Estimated by a model fitted to DFT

ferroelectric orthorhombic HfO2, first-neighbour pair formed by a single C atom replacing O and W occupying one Hf site / ML-HSE06 (remark: shallow levels aren't counted) / depth of the 0/-1 level below the CBM 2.22 eV
cubic diamond (C), Be in place of one C atom next to Bi in place of one C atom / ML-estimated HSE06 (remark: shallow levels aren't counted) / CBM-referenced depth of ε(+1/0) 2.74 eV